Properties predicted by machine learning for materials that may not exist (not simulated directly)

| Compound | Symmetry | Functional | Resistivity ρ at 300 K [μΩ·cm] |
|---|---|---|---|
| CuMg4La | #51 | ML-PBEsol + SOC | 44.5 |
| TiIr4 | I4/m | ML-GGA-PBEsol | 31.2 |
| Ti5N4H | #87 | ML-r²SCAN | 33.4 |
| CaMg2P3 | P-3m1 | ML-r²SCAN | 42.9 |